Please note that all values here are machine-learned estimates of the indicated method's results, not actual calculations or measurements. Some random noise has been added.

The surrogate HSE06 prediction for the sequential binding energy (energy with which the preformed neutral cluster holds one further neutral interstitial) of diamond-cubic Ge (Fd-3m) containing interstitial cobalt attached to a vacancy with two Be on neighbouring lattice sites is 2.0 eV.
For a V$_{O}$-Co$_{i}$ pair in baddeleyite (zirconia), we find the surrogate HSE06 complex binding energy for neutral pair from neutral constituents (positive if bound) to be 1.1 eV.
The best-site segregation energy (interface minus semiconductor interior) that surrogate r²SCAN assigns to a substitutional antimony atom at the interface of Be5Au (relaxed from COD 1510596) on Si(100) (remark: an idealized interface) is -1.0 eV.
For the defect in α-germanium made by adding an extra hafnium atom between lattice sites to a vacancy decorated with two Zn on adjacent substitutional sites (remark: all defects neutral), the stepwise interstitial binding energy at the surrogate HSE06 level of theory is about 2.2 eV.
Surrogate HSE06 association energy (positive if bound) for neutral defects for a Cu–S defect pair (Cu<sub>Ge</sub>–S<sub>O</sub>) in tetragonal GeO<sub>2</sub>: 1.40 eV.
For a system consisting of a S–vacancy defect pair (S_{i}–V_{Ge}) in quartz-type germanium dioxide, the surrogate HSE06 Eb for neutral defects (positive means attraction) is 9.60 eV.
System: the Ta–P complex (Ta_i–P_O) in C-type yttrium oxide; functional: surrogate HSE06; Eb (neutral pair from neutral constituents, energy released on pairing): about 4.65 eV.
System: the nearest-neighbour configuration of one fluorine atom in place of a host Se atom and the vanadium adatom in single-layer MoSe2; functional: surrogate HSE06; binding energy (neutral pair relative to its separate neutral parts, positive if bound): 2.3 eV.
For the interstitial-to-cluster binding energy of a single As4V defect in diamond cubic silicon (Fd-3m) with interstitial fluorine attached (remark: all defects neutral), surrogate HSE06 yields 0.48 eV.
Evaluating the E_bind for neutral pair from neutral constituents (energy cost of separating the pair) for Si on the O site adjacent to an interstitial vanadium atom in tetragonal SnO with surrogate HSE06 gives 0.55 eV.
The entry for NiAl(110) on Si-ended Ti3SiC2(0001) with 12.3 atoms of hydrogen per square nanometre where the two meet (remark: not checked against measurements) records the surrogate r²SCAN work of separation after relaxation as about 0.5 J m-2.
Based on surrogate HSE06, the binding energy E_b (positive means attraction) for neutral defects for a Se atom occupying an O lattice site adjacent to Ni at an interstitial site in baddeleyite (ZrO2) is estimated at -0.4 eV.
In the surrogate HSE06 description of Mo on C's site next to Na on C's site in C (Fd-3m), the association energy (neutral pair from neutral constituents, > 0 is attractive) is 4.2 eV.
[surrogate r²SCAN] The segregation energy (minimum dopant energy over interface sites minus its energy within the semiconductor) for the Pt5Ga3 (relaxed from COD 1523253)/Si(100) interface with the chromium interstitial (remark: an idealized interface) is about -1.8 eV.
The segregation energy for an extra boron atom between lattice sites in the interfacial region of HfRh (relaxed from COD 1522742)/Si(111) (remark: an idealized interface), according to surrogate r²SCAN, is about -2.3 eV.
Using surrogate HSE06, we find that the pair binding energy (energy cost of separating the pair) for neutral defects for a substitutional strontium impurity at the silicon site adjacent to a hafnium interstitial in β-Si$_3$N$_4$ is 9.33 eV.
Our surrogate HSE06 estimate of the cumulative binding energy for a vacant site bordered by two Be and one Si in substitutional positions in diamond-cubic Ge (Fd-3m) (remark: all defects neutral) is 0.9 eV.
